ML-r2SCAN and r2SCAN+rVV10 predicts that Ba18Ca12Sb6As5P9 (No. 26) has an electronic permittivity of 8.4.
ML-DFT-r2SCAN gives the (001) Ti8Mo2Fe surface (No. 12) a work function of 3.42 eV.
ML-DFT-r2SCAN predicts that a neutral P vacancy in Ga3As2P3 (P63mc) (P-rich) has a formation energy of 3.01 eV.
ML-DFT-r2SCAN gives Zr4Nb4Ga3Pd15 (I4/mcm) an estimated band gap of 0.00 eV.